Estimated by a model fitted to DFT

We ran ML-HSE06 on the nearest-neighbour pair of As on the O sublattice and an extra H atom between lattice sites in α-Al2O3 (remark: shallow levels aren't counted) and found that its transition level above valence band (+1/0) is 2.42 eV.

When Ge at a site normally held by Ga with the P-on-Ga substitution as its nearest neighbour in zinc-blende GaSb is calculated with ML-predicted HSE06 (remark: shallow levels aren't counted), the thermodynamic +3/+1 level above the valence band is 0.16 eV.

When W at a site normally held by La immediately neighbouring Si on the O sublattice in hexagonal La2O3 is calculated with ML-HSE06 (remark: shallow levels aren't counted), the transition level for 0/-1 relative to the VBM is 3.55 eV.

When an interstitial Co atom and the Fe-on-Zr substitution on neighbouring sites in monoclinic ZrO2 is calculated with ML-predicted HSE06 (remark: shallow levels aren't counted), the thermodynamic 0/-1 level above the valence band is 3.33 eV.

We ran surrogate HSE06 on substitutional Ge on the Zn site adjacent to C occupying one S site in zinc-blende ZnS [F-43m] (remark: shallow levels aren't counted) and found that its location of ε(+1/0) above the valence band edge is 0.62 eV.

We ran ML-estimated HSE06 on a complex of a C atom at an interstitial site and interstitial Fe in 3C-SiC (remark: shallow levels aren't counted) and found that its +2/+1 level relative to the VBM is 0.55 eV.

When the nearest-neighbour pair of a single Fe interstitial and an empty B lattice site in cubic BN is calculated with ML-HSE06 (remark: shallow levels aren't counted), the +1/0 charge-state transition energy above the VBM is 1.8 eV.

We ran ML-estimated HSE06 on the B_Si-S_Ge complex in zinc-blende SiGe (an ordered alloy) (remark: shallow levels aren't counted) and found that its ε(0/-1) above the valence band maximum is 1.04 eV.

We ran estimated HSE06 on S at a site normally held by As next to the Cr interstitial in zinc-blende GaAs [F-43m] (remark: shallow levels aren't counted) and found that its thermodynamic +2/+1 level above the valence band is 0.5 eV.

When one Hf atom in place of a host W atom adjacent to Ca substituting for W in bulk 2H-WS2 is calculated with surrogate HSE06 (remark: shallow levels aren't counted), the -2/-3 charge-state transition energy above the VBM is 1.48 eV.

When Re on Hf's site next to a vacancy of O in polar orthorhombic HfO2 is calculated with ML-estimated HSE06 (remark: shallow levels aren't counted), the transition level above valence band (+4/+3) is 2.3 eV.

We ran ML-predicted HSE06 on a nearest-neighbor pair of a C interstitial and Sn at a Ga site in wurtzite GaN (remark: shallow levels aren't counted) and found that its 0/-1 thermodynamic level (from VBM) is 3.2 eV.

When As on N's site next to a vacancy of N in wurtzite AlN [P63mc] is calculated with ML-HSE06 (remark: shallow levels aren't counted), the transition level above valence band (0/-1) is 4.46 eV.

When Cl at a site normally held by C and substitutional P on the C site side by side in diamond is calculated with estimated HSE06 (remark: shallow levels aren't counted), the transition level above valence band (-1/-2) is 4.74 eV.

We ran ML-HSE06 on N replacing an O atom paired with a V_Be vacancy in wurtzite BeO [P63mc] (remark: shallow levels aren't counted) and found that its position of the -2/-3 level above the VBM is 4.8 eV.

When the Hf_Ga-N_P pair in zinc-blende GaP is calculated with ML-predicted HSE06 (remark: shallow levels aren't counted), the ε(+1/0) above the valence band maximum is 2.06 eV.